These calculated values have been blurred a little, so none is exact

approximate HSE06 predicts that a nearest-neighbor pair of Ti on the Hf site and Sc at a Hf site in HfO2 (space group Pca21) (remark: the host may rearrange around Sc_Hf–Ti_Hf(+1)) has a ε(+1/0) above the valence band maximum of 0.51 eV.